Estimated by a model fitted to DFT

Formula & Symmetry & Case & Functional & Result \\
\hline
diamond (C) & - & (Pd(C) + N(C)) complex & surrogate HSE06 & binding energy (positive if they attract) (Fermi level at the valence band's top) 0.92 eV \\
alpha-quartz SiO2 & P3_221 & (Li(Si) + Fe(Si)) complex & ML-estimated HSE06 & binding energy (positive if they attract) (Fe_Si(0) + Li_Si(+1) → Fe_Si–Li_Si(+1)) 1.65 eV \\